ZrPdZn5 in P4/mmm, neutral Zr vacancy, Zr-rich
functional: ML-r2SCAN
formation energy: 2.7 eV